Surrogate-model predictions for materials that may not exist.

ML-DFT-r2SCAN gives Mg2BN2Br (R-3m) (at 300 K) a frequency below which heat is carried (90%) of 242 cm-1. ML-DFT-r2SCAN predicts that Sr2TeSe5 (#35) (T = 300 K) has a frequency below which heat is carried (90%) of 101 cm-1. ML-DFT-r2SCAN gives Cs2NaScF6 (#166) (T = 300 K) a frequency below which heat is carried (90%) of 128 cm-1. ML-DFT-r2SCAN predicts that Sr3TiBP3N9 (#160) (T = 300 K) has a frequency below which heat is carried (90%) of 294 cm-1. ML-DFT-r2SCAN predicts that NaYP4O12 (C2/c) (at 300 K) has a frequency below which heat is carried (90%) of 265 cm-1. ML-DFT-r2SCAN predicts that AgGa3As2Te2 (P-4m2) (at 300 K) has a frequency below which heat is carried (90%) of 111 cm-1. ML-DFT-r2SCAN gives Sr2PtZrO6 (P21/c) (at 300 K) a frequency below which heat is carried (90%) of 214 cm-1. ML-r2SCAN+U predicts that CrCo3Bi4O12 (#62) (T = 300 K) has a frequency below which heat is carried (90%) of 204 cm-1. ML-r2SCAN+rVV10 predicts that Fr2As4Se5O5 (#148) (T = 300 K) has a frequency below which heat is carried (90%) of 101 cm-1. ML-r2SCAN+rVV10 predicts that RbGd2Sb5Se6S4 (#4) (T = 300 K) has a frequency below which heat is carried (90%) of 87 cm-1. ML-DFT-r2SCAN gives K12Ta2Tl3V3O28 (C2/m) (at 300 K) a frequency below which heat is carried (90%) of 198 cm-1. ML-r2SCAN+rVV10 predicts that Ca3BiAs (#59) (T = 300 K) has a frequency below which heat is carried (90%) of 175 cm-1. ML-DFT-r2SCAN gives Cu3Mo2S9 (#2) (T = 300 K) a frequency below which heat is carried (90%) of 102 cm-1. ML-r2SCAN+U predicts that Ra3Tb2Gd4Ni3O15 (#71) (T = 300 K) has a frequency below which heat is carried (90%) of 264 cm-1. ML-DFT-r2SCAN gives Li3Si2Te6Se4 (P1) (at 300 K) a frequency below which heat is carried (90%) of 60.8 cm-1. ML-r2SCAN+rVV10 predicts that Rb2K3NaBr6 (#12) (T = 300 K) has a frequency below which heat is carried (90%) of 74.3 cm-1.